crystal	space group	system	functional	result
RbNdP$_{4}$O$_{12}$	C2/c	at 300 K	ML-DFT-r2SCAN	lattice thermal conductivity without isotope scattering 1.27 W/(m·K)
NaYO2	I41/amd	at 300 K	ML-DFT-r2SCAN	lattice thermal conductivity without isotope scattering 7.7 W/(m·K)
KLi2Ca3La3O9	I4mm	at 300 K	ML-DFT-r2SCAN	lattice thermal conductivity without isotope scattering 2.86 W/(m·K)
Li2MgCrTc2B6P12	Cmc21	-	ML-DFT-r2SCAN	directionally averaged lattice thermal conductivity κ$_{l}$ at 300 K for a monoisotopic composition (Peierls–Boltzmann equation, r2SCAN) 8.9 W/(m·K)
AgBiPdS$_{3}$	Pnc2	at 300 K	ML-r2SCAN+rVV10	lattice thermal conductivity without isotope scattering 1.25 W/(m·K)
NaLiTiSiO$_{4}$	P$\bar{1}$	at 300 K	ML-DFT-r2SCAN	lattice thermal conductivity without isotope scattering 5.3 W/(m·K)
BaPb2(AsO4)2	R-3	at 300 K	ML-r2SCAN+U	lattice thermal conductivity without isotope scattering 0.93 W/(m·K)
Ti18AlSn3O38	R3m	at 300 K	ML-r2SCAN+U	lattice thermal conductivity without isotope scattering 3.06 W/(m·K)
Mg$_{2}$Cd$_{3}$Ga$_{5}$Sb$_{5}$Se$_{5}$	C2/c	-	ML-r2SCAN+rVV10	directionally averaged lattice thermal conductivity κ$_{l}$ at 300 K for a monoisotopic composition (Peierls–Boltzmann equation, r2SCAN) 4.1 W/(m·K)
AgMnSI	Pna2$_{1}$	-	ML-DFT-r2SCAN	directionally averaged lattice thermal conductivity κ$_{l}$ at 300 K for a monoisotopic composition (Peierls–Boltzmann equation, r2SCAN) 0.45 W/(m·K)
Mg$_{2}$HgZnS$_{4}$	Pmn2$_{1}$	at 300 K	ML-DFT-r2SCAN	lattice thermal conductivity without isotope scattering 3.5 W/(m·K)
ZnInAgAs$_{2}$S$_{2}$	P2$_{1}$	temperature: 300	ML-DFT-r2SCAN	directionally averaged lattice thermal conductivity κ$_{l}$ at 300 K for a monoisotopic composition (Peierls–Boltzmann equation, r2SCAN) 1.50 W/(m·K)